Estimates from a network trained on simulations:

Q: What does ML-r2SCAN meta-GGA give for RbHf2As3O12 (space group Pa-3)?
A: The elastic constant C44 is 50.6 GPa.

Q: What does ML-r2SCAN meta-GGA give for Ga4Zn3AgSr2 (space group P-4m2)?
A: The elastic constant C44 is 36.4 GPa.

Q: What does ML-r2SCAN meta-GGA give for Zr2Fe2AsPt3Rh15 (space group Cmmm)?
A: The elastic constant C44 is 133.8 GPa.

Task: estimate the ML-r2SCAN+rVV10 and r2SCAN result for La2Mg5Te8 (space group I-4m2).
Answer: elastic constant C44 15.1 GPa

Task: estimate the ML-r2SCAN meta-GGA result for Mn28CoB3Ir13 (space group I41/acd).
Answer: elastic constant C44 112.4 GPa

Q: What does ML-r2SCAN meta-GGA give for Sm2Mn3Ge5 (space group Ibam)?
A: The elastic constant C44 is 50.3 GPa.

Q: What does ML-r2SCAN meta-GGA give for Sr16SiSnAu4 (space group Aem2)?
A: The elastic constant C44 is 11.0 GPa.

Q: What does ML-r2SCAN meta-GGA give for GaIrZr (space group P-62m)?
A: The elastic constant C44 is 89.1 GPa.

Q: What does ML-r2SCAN meta-GGA give for Sc4AuC2Mg (space group P-6m2)?
A: The elastic constant C44 is 25.1 GPa.

Q: What does ML-r2SCAN meta-GGA give for Fe2Cu3CoHf2 (space group P3m1)?
A: The elastic constant C44 is 54.7 GPa.

Q: What does ML-r2SCAN meta-GGA give for In2Zr4CP (space group P-3m1)?
A: The elastic constant C44 is 79.5 GPa.

Task: estimate the ML-r2SCAN meta-GGA result for AuAg3F12 (space group P-1).
Answer: elastic constant C44 14.3 GPa

Q: What does ML-r2SCAN meta-GGA give for ScCe3Ca3N8 (space group Fmmm)?
A: The elastic constant C44 is 64.0 GPa.

Task: estimate the ML-r2SCAN meta-GGA result for TiHg4S6 (space group Cc).
Answer: elastic constant C44 13.1 GPa

Task: estimate the ML-r2SCAN meta-GGA result for SrAgPtIn (space group R3m).
Answer: elastic constant C44 19.0 GPa

Task: estimate the ML-r2SCAN+rVV10 result for LaCa2N2 (space group R-3m).
Answer: elastic constant C44 2.0 GPa